Estimates for ideal, clean interfaces

Formula  Method  Work of separation [J/m²]
I4_1/amd Zr9S2(001) on P-62m Pt2Ge(10-10)  surrogate r2SCAN+rVV10  4.84